Properties predicted by machine learning for real and hypothetical materials

With ML-DFT (r2SCAN), we obtain for the (01-12) surface of Rh2Ge3S3 (space group R-3) a γ_surf of 1.16 J/m^2.
With ML-r2SCAN+rVV10, we obtain for Zn(0001) on Zr-ended CaZrO3(010) (orthorhombic perovskite structure) (remark: this method failed a lab check) an interfacial cleavage energy of 0.79 J/m^2.